formula	symmetry	method	remark	slope of ln(magnetic moment) vs. ln(volume)
Lu$_{27}$Zn$_2$In$_4$Co$_2$Bi	P4/mmm	ML-DFT-r2SCAN	-	1.87
MnSc7I12	R-3	ML-r²SCAN+rVV10	-	0.56
Fe2Pd2Tm	I4/mmm, #139	ML-DFT-r2SCAN	4f moments left out	0.47
Ni2ScMoO6	P2221	ML-r²SCAN+U	-	0.15
Y$_3$Hf$_2$MnFe$_6$Sn$_3$	I4/mmm	ML-DFT-r2SCAN	-	0.83
CoCO$_3$	R$\bar{3}$c	ML-r²SCAN+U	-	0.03
LaCuO$_2$ (lanthanum copper oxide)	P6$_3$/mmc	ML-DFT-r2SCAN	-	0.12
intermetallic Y$_5$InIr$_2$	I4/mcm	ML-DFT-r2SCAN	-	1.97
CoRuTlSi (cobalt ruthenium thallium silicide)	Pmmm	ML-DFT-r2SCAN	-	3.03
Co$_3$MnTe$_4$ (cobalt manganese telluride)	I$\bar{4}$2m	ML-DFT-r2SCAN	-	0.50
SrZnCo$_4$SnF$_{16}$	P2$_1$/c	ML-r²SCAN+U	-	0.01
Al3Mo2Co	P4/mmm	ML-DFT-r2SCAN	-	5.80
MnTaVO$_6$ (manganese tantalum vanadium oxide)	P2$_1$2$_1$2	ML-r²SCAN+U	-	0.09
LiCo$_2$O$_4$ (lithium cobalt oxide)	I4/m	ML-r²SCAN+U	-	1.29
Ba$_2$CePrCl$_8$ (barium cerium praseodymium chloride)	Imm2	ML-r²SCAN+U	4f moments left out	0.03
MnAlRhO$_6$ (manganese aluminum rhodium oxide)	P4$_2$nm	ML-r²SCAN+U	-	1.12